Surrogate-model predictions for real and hypothetical materials (not first-principles results)

compound  symmetry  case  theory  remark  result
La5InGa6  Immm, no. 71  -  ML-DFT (r2SCAN)  -  plasma frequency 3.0 eV
Y27AsN26  Fm-3m, no. 225  Y-on-N antisite defect  ML-r2SCAN with HSE06 band edges  further charges may be stable  transition level above valence band (0/-1) 1.1 eV